Estimates, from a fitted model

# ML-estimated highest phonon frequency [cm⁻¹]; ML-estimated enthalpy of formation from the elements [eV/atom]; ML-estimated volume per atom [Å³]; ML-estimated Debye temperature [kelvins]
CuPbO3 is 627, -0.9, 13.09, 253
TlCuClO is 616, -0.9, 20.1, 167
LiIr3(IO2)2 is 673, -0.9, 16.74, 203
NiSiO3 (nickel metasilicate) is 1001, -2.4, 10.12, 663
LaIn3(BO3)4 is 1325, -2.6, 11.18, 453
Li7Dy3In3Ge5 is 360, -0.56, 19.15, 296
LaMgO3 is 656, -3.3, 12.16, 489
PS8Ta4Cl is 517, -1.1, 20.2, 259
CaBiBrO2 is 571, -2.1, 20.1, 217
Li0.8Ir0.2AgC2 is 1980, 0.29, 15.81, 271
KAl2GaH10 is 2147, -0.10, 12.99, 359
Na3Gd2Ta3H24 is 1912, -0.27, 9.99, 336
NaNdHgS3 is 313, -1.4, 24.0, 208
Sr3CeGd6Mg3O17 is 686, -3.5, 13.53, 426
Mg2As1.7V0.3O7 is 1022, -2.2, 12.16, 530
Pr2Ge2O7 is 838, -2.9, 13.55, 423